Neither calculated nor measured, every value below is a machine-learned model's estimate of what the named method would find. Some random noise has been added.

ML-estimated HSE06 | a complex of C on the O sublattice and an extra Ti atom between lattice sites at nearest-neighbour separation in hafnon, HfSiO4 | binding energy (neutral pair relative to its separate neutral parts, positive if bound) | 6.45 eV
Density functional theory with ML-estimated r2SCAN puts the work of separation (relaxed separated slabs minus the joined interface, per unit area, with the impurity on its preferred side) for the Al(001)/B-ended aluminium diboride-type AlB2(0001) junction incorporating 6.4e14 B atoms per square centimetre (remark: not checked against measurements) at about 1.87 J/m².
For reference, the ML-estimated r2SCAN segregation energy (dopant energy at the best interface site minus that inside the semiconductor) for the H_i defect placed at the Yb (fcc)-on-Si(110) interface (remark: an idealized interface) is -1.82 eV.
Within the ML-estimated HSE06 approximation, the vacancy-dopant cluster binding energy (amount by which the neutral cluster lies below all its isolated neutral parts) for the vacancy-centred AlIn3V cluster in silicon takes the value about 6.4 eV.
The ML-estimated HSE06 pair binding strength (energy by which the neutral pair lies below its separate neutral constituents) for hafnon, HfSiO4 containing an extra Ta atom between lattice sites and substitutional S on the O site as nearest neighbours is 0.9 eV.
The ML-estimated HSE06 value of the pair binding energy for a single Ag atom replacing Si as a nearest neighbour of substitutional As on the Ge site in SiGe (remark: all defects neutral) is 1.2 eV.
Turning to the Ag(111)/IrO2(100) (rutile structure) interface after the addition of B at 4.2 atoms per nm² (remark: this method has passed no lab check, and failed one on pairs that react), the ML-estimated r2SCAN+rVV10 work of separation after relaxation amounts to 0.5 J/m².
For the best-site segregation energy of Al on a host lattice site at the buried interface of La5Si3-covered Si(001) (remark: an idealized interface), ML-estimated r2SCAN yields -0.29 eV.
Within the ML-estimated HSE06 approximation, the pair stabilization energy (energy saved by combining two neutral defects into a neutral complex) for the nearest-neighbour pair of one Nb atom in an interstitial position and a substitutional Pd atom in Ge takes the value about 2.08 eV.
When Sb(0001)/B-ended aluminium diboride-type ScB2(11-21) with 1.1e15 H atoms per square centimetre between film and substrate (remark: not checked against measurements) is treated with ML-estimated r2SCAN, the work of adhesion (energy per area to part the interface into relaxed surfaces, leaving the impurity where the energy is lower) is 0.1 J/m².
We report the ML-estimated r2SCAN segregation energy (negative when the best interface site is more stable than a site inside the semiconductor) for the Ta interstitial at the junction of Y and Ge(111) (remark: an idealized interface) as about -2.23 eV.
The ML-estimated r2SCAN value of the relaxed work of separation for the interface between Ag(001) and rutile-type SnO2(101) containing F at a dose of 5.5e14 cm^-2 (remark: not checked against measurements) is about 1.67 J/m².
Here the relaxed separation work for the interface between Au(001) and Ru-ended RuSi(111) (caesium chloride structure) containing 3.4e14 atoms/cm² of O (remark: this method has passed no lab check, and failed one on pairs that react) is given by ML-estimated r2SCAN+rVV10 as 1.88 J/m2.
What does ML-estimated r2SCAN give for the interface segregation energy (referenced to the dopant inside the semiconductor, negative if the best interface site attracts it) of the Sc_i defect at the buried interface of amorphous Y2O3-covered Si(001) (remark: an idealized interface; a learned potential made the glass)? about -3.49 eV.
Property: segregation energy (negative when the best interface site is more stable than a site inside the semiconductor); system: B on a host lattice site at the interface of amorphous Ta0.7La0.3O2.2 on Si(001) (remark: an idealized interface; a learned potential made the glass); ML-estimated r2SCAN value: about -0.3 eV.
Within ML-estimated r2SCAN, the interfacial work of separation (both surfaces relaxed, impurity retained by the one that binds it more strongly) for C49-type TiSi2(010) covered first with S at 9.6 atoms per nm² and then with Au(111) (remark: not checked against measurements) comes to 0.00 J/m².
